These calculated values have been blurred a little, so none is exact

diamond (C), As on C's site next to O on C's site
functional: approximate HSE06
remark: As_C–O_C(0) has rearranged away from the named sites
transition level for +1/0 relative to the VBM: 1.84 eV

α-Al2O3, Si substituting for Al paired with interstitial O
functional: approximate HSE06
binding energy, neutral complex from neutral partners: 3.18 eV

beta-Si3N4, C_Si-O_N complex
functional: approximate HSE06
remark: C_Si–O_N(-7) can rearrange into a lower defect; the host may rearrange around C_Si–O_N(-7); C_Si–O_N(-7) may not be converged; some electrons of C_Si–O_N(-7) may be the host's own; C_Si(-4) can rearrange into a lower defect; some electrons of C_Si(-4) may be the host's own; C_Si(-4) may not be converged; the host may rearrange around O_N(-3); some electrons of O_N(-3) may be the host's own
charge-conserving binding energy for C_Si(-4) + O_N(-3) → C_Si–O_N(-7): 0.45 eV

hexagonal La2O3 [P-3m1], complex of substitutional Hf on the La sublattice and a missing La atom
functional: approximate HSE06
remark: Hf_La–v_La(-4) may not be converged
E(-3/-4) − E_VBM: 4.62 eV

silicon, interstitially diffusing Ca in the +2 charge state
functional: approximate r2SCAN
kinetic barrier to long-range diffusion (in all three dimensions): 1.23 eV

LiTaO3 [R3c], interstitially diffusing Ni, q = +2, rhombohedral, unpaired electrons: 2
functional: approximate HSE06
energy barrier for diffusion (excluding formation) (within the (0 0 1) plane): 1.75 eV

monoclinic HfO2, nearest-neighbour pair of a single N interstitial and a single F atom replacing O
functional: approximate HSE06
remark: F_O–N_i can rearrange into a lower defect; N_i can rearrange into a lower defect
binding energy of the complex formed via F_O(+1) + N_i(+3) → F_O–N_i(+4): -0.41 eV

zinc-blende GaAs, Cu_Ga-Zn_Ga pair
functional: approximate HSE06
binding energy (positive if they attract) (between neutral defects): 0.08 eV

HfZrO4 [Pc], nearest-neighbor pair of a Sr_Hf substitution and La in place of one Zr atom, an ordered alloy
functional: approximate HSE06
neutral complex dissociation energy: 0.52 eV

zinc-blende SiGe, arsenic at a silicon site paired with a missing silicon atom, an ordered alloy
functional: approximate HSE06
remark: As_Si–v_Si(-1) can rearrange into a lower defect
complex binding energy with E_F at mid-gap: 0.34 eV

wurtzite AlN [P63mc], Be on the Al site next to Y at an Al site
functional: approximate HSE06
binding energy (positive if they attract) (Be_Al(0) + Y_Al(0) → Be_Al–Y_Al(0)): 0.21 eV

fluorite CaF2, La on the Ca site paired with an extra, interstitial H atom
functional: approximate HSE06
reaction energy gain for La_Ca(+1) + H_i(-1) → La_Ca–H_i(0): 0.75 eV

monoclinic ZrO2 [P21/c], Mg occupying one Zr site in the first coordination shell of substitutional Mg on the Zr site
functional: approximate HSE06
-2/-4 level relative to the VBM: 1.54 eV

α-quartz SiO2, O-site S with an adjacent O vacancy [+2]
functional: approximate r2SCAN
remark: r2SCAN's barrier changed by +0.54 eV from the smaller supercell to the larger, so it may not be converged in the cell's size; The r2SCAN search in 72 sites also met a path whose top is at only about 2.7 eV; The lowest form's or the saddle's largest moves, in the smaller cell and then in HSE06, add up to over 0.8 Å, so HSE06's value is less sure
kinetic barrier to long-range diffusion (in all three dimensions): 3.39 eV

h-BN, one B atom in place of a host N atom in the first coordination shell of a vacancy left by a missing N atom
functional: approximate HSE06
binding energy associated with B_N(0) + v_N(0) → B_N–v_N(0): 2.21 eV

cuprite Cu2O, nearest-neighbor pair of substitutional nitrogen on the oxygen sublattice and a N_O substitution
functional: approximate HSE06
charge-neutral pair binding energy: 0.13 eV